Rough figures, taken from calculations and perturbed at random

Crystal & Symmetry & Case & Functional & Remark & Result \\
\hline
SiGe, ordered as zinc blende (the real alloy is random) & - & P_Si-Sb_Si complex & approximate HSE06 & P_Si(+1) can rearrange into a lower defect & pair binding energy at total charge +2 -0.38 eV \\
LiTaO3 & R3c & mobile interstitial Ar in the 0 charge state, rhombohedral & approximate HSE06 & - & kinetic barrier to long-range diffusion (in all three dimensions) 2.57 eV \\
α-quartz SiO2 & - & C on O's site next to interstitial Li & approximate HSE06 & C_O–Li_i(+1) is lower with its parts further apart & (+1/0) level measured from the valence band maximum 3.71 eV \\
HfO2 & - & Co interstitial with charge 0, polar orthorhombic, unpaired electrons: 1 & approximate r2SCAN & - & hopping barrier for long-range diffusion (along [0 0 1]) 1.85 eV \\
wurtzite ZnO & - & nearest-neighbor pair of interstitial H and a Zn vacancy & approximate HSE06 & - & binding energy (positive if they attract) (v_Zn(-1) + H_i(+1) → v_Zn–H_i(0)) 2.32 eV \\
monoclinic ZrO2 & P21/c & C on O's site next to Cl on O's site & approximate HSE06 & the host may rearrange around C_O–Cl_O(+7); C_O–Cl_O(+7) may not be converged; C_O(+6) may not be converged; the host may rearrange around Cl_O(+3); a level of C_O–Cl_O may be missing & binding energy at E_F = the host's own trapped hole's level -1.34 eV \\
α-Al2O3 & - & C_O-Si_Al complex & approximate HSE06 & - & transition level below conduction band (-1/-3) 1.24 eV \\
silicon & - & Al_Si-B_Si complex & approximate HSE06 & Al_Si–B_Si(0) may not be converged & transition level above valence band (0/-1) 0.08 eV \\
InGaZnO4 & P2/m & nearest-neighbor pair of a vacancy on the Zn site and a vacancy on the O site, an ordered alloy & approximate HSE06 & - & transition level below conduction band (+2/+1) 2.56 eV \\
Hf0.5Zr0.5O2 in hafnia's polar orthorhombic form, with Hf and Zr in alternate (001) planes & - & complex of the Ta-on-Hf substitution and substitutional Y on the Zr site at nearest-neighbour separation & approximate HSE06 & - & binding energy (positive if they attract) (Ta_Hf(+1) + Y_Zr(-1) → Ta_Hf–Y_Zr(0)) 0.15 eV \\
orthorhombic YF3 & - & interstitially diffusing Ca carrying total charge +2 & approximate r2SCAN & - & migration enthalpy (along [0 1 0]) 0.31 eV \\
beta-Ga2O3 & - & Si on Ga's site next to interstitial O & approximate HSE06 & - & energy gain upon Si_Ga(+1) + O_i(0) → Si_Ga–O_i(+1) 0.37 eV \\
bixbyite In2O3 & Ia-3 & F interstitial beside Hf replacing an In atom & approximate HSE06 & Hf_In–F_i can rearrange into a lower defect; F_i can rearrange into a lower defect & neutral binding energy 2.26 eV \\
Pt & Fm-3m & vanadium migration by the vacancy mechanism, fcc, on Pt's site, paired with a vacancy of Pt & approximate r2SCAN meta-GGA & In r2SCAN the guest polarises the host, so that the supercell has 14 Bohr magnetons at the lowest form, and 4 at the saddle & E$_m$ (3D) 1.5 eV \\
beta-Si3N4 & P63/m & O-on-N substitution with the Mg-on-Si substitution as its nearest neighbour & approximate HSE06 & - & +1/0 level relative to the VBM 0.09 eV \\
4H-SiC & - & Cl_C substitutional defect immediately neighbouring the As-on-Si substitution & approximate HSE06 & - & association energy for As_Si(+1) + Cl_C(-1) → As_Si–Cl_C(0) 1.26 eV \\
bulk 2H-MoS2 & - & nearest-neighbour configuration of Se at a site normally held by S and a single C atom replacing S & approximate HSE06 & C_S–Se_S(-1) has its parts in two layers; C_S–Se_S(-2) has its parts in two layers & position of the -1/-2 level above the VBM 1 eV \\
MgO & Fm-3m & N at a site normally held by O in the first coordination shell of Li occupying one Mg site & approximate HSE06 & - & fixed-charge binding energy (q = +3) 3.31 eV \\
diamond & - & S-on-C substitution as a nearest neighbour of N on the C sublattice & approximate HSE06 & - & binding energy, neutral complex from neutral partners 2.7 eV \\
zinc-blende ZnS & - & +2 state of Sn on interstitial sites & approximate r2SCAN & In r2SCAN a form with the displaced host atom further from the guest, or the host further rearranged, lies up to 0.2 eV below the lowest compact form & long-range migration barrier (in all three dimensions) 0.49 eV \\
zinc-blende InP & - & first-neighbour pair formed by the P-on-In substitution and Be occupying one In site & approximate HSE06 & - & (+1/0) level measured from the valence band maximum 1.19 eV \\
quartz-type GeO2 & - & Si on the Ge sublattice next to F substituting for O & approximate HSE06 & - & neutral-state association energy -0.04 eV \\
hafnon, HfSiO4 & - & Ti on the Hf site & approximate HSE06 & - & ε(-1/-2) referenced to the valence band edge 6.52 eV \\
TiO2 & - & S_O–V_O pair [+2], anatase & approximate HSE06 & - & long-range migration barrier (in all three dimensions) 2.13 eV \\
Y2O3 & Ia-3 & migration of interstitial Cl, bixbyite, charge -1 & approximate r2SCAN & - & kinetic barrier to long-range diffusion (in all three dimensions) 2.22 eV \\
SrTiO3 & I4/mcm & interstitial Pt diffusion, tetragonal, charge +2 & approximate HSE06 & - & hopping barrier for long-range diffusion (in all three dimensions) 3.3 eV \\
wurtzite GaN & P63mc & Zn-on-Ga substitution with an empty Ga lattice site as its nearest neighbour & approximate HSE06 & Zn_Ga–v_Ga can rearrange into a lower defect & binding energy (attraction positive) for Zn_Ga(-1) + v_Ga(0) → Zn_Ga–v_Ga(-1) 0.41 eV \\
zinc-blende GaP & - & Cd on Ga's site next to Zn on Ga's site & approximate HSE06 & - & binding energy (positive if they attract) (between neutral defects) 0.48 eV \\
bulk 2H-WS2 & - & nearest-neighbour pair of C on the S sublattice and one C atom in place of a host S atom & approximate HSE06 & - & neutral complex dissociation energy 0.17 eV \\
2H-WSe2 & - & P_Se-Re_W complex & approximate HSE06 & the donor level of Re_W is probably too deep & binding energy (positive if they attract) (Fermi level at mid-gap) 0.25 eV \\
cuprite Cu2O & - & one H atom in an interstitial position directly beside the Cl_O substitutional defect & approximate HSE06 & the host may rearrange around Cl_O(-1); the host may rearrange around H_i(-1) & energy lowering upon pairing, Cl_O(-1) + H_i(-1) → Cl_O–H_i(-2) 0.86 eV \\
zinc-blende GaAs & - & vacancy left by a missing Ga atom adjacent to the Se_As substitutional defect & approximate HSE06 & v_Ga can rearrange into a lower defect & binding energy (positive if they attract) (Se_As(+1) + v_Ga(-3) → Se_As–v_Ga(-2)) 1.33 eV \\